These calculated values have been blurred a little, so none is exact

The Be_Al-Zr_Al pair in wurtzite AlN was studied in approximate HSE06 (remark: at or just beyond a band edge in HSE06), where its E(-1/-2) − E_VBM equals 5.81 eV.
A vacancy on the hafnium site in polar orthorhombic HfO2 (Pca21) was studied in approximate HSE06 (remark: the host may rearrange around v_Hf(-1); v_Hf can rearrange into a lower defect), where its transition level above valence band (-1/-2) equals 1.78 eV.
The F-on-C substitution paired with a single F interstitial at nearest-neighbour distance in 4H-SiC was studied in approximate HSE06, where its thermodynamic +2/+1 level above the valence band equals 2.44 eV.
Within approximate HSE06, a single Y atom replacing Zr immediately neighbouring substitutional Al on the Hf site in HfZrO4 (Pc) (an ordered alloy) (remark: the host may rearrange around Al_Hf–Y_Zr(0)) is found to have a ε(0/-2) − E_V of 0.96 eV.